Surrogate-model predictions

c-BAs, F substituting for As with interstitial Cr as its nearest neighbour
functional: surrogate HSE06
binding energy (Fermi level at the valence band's top): 0.11 eV

zinc-blende ZnTe, complex of molybdenum on the zinc site and an extra, interstitial fluorine atom
functional: surrogate HSE06
complex binding energy, Mo_Zn(0) + F_i(-1) → Mo_Zn–F_i(-1): 0.18 eV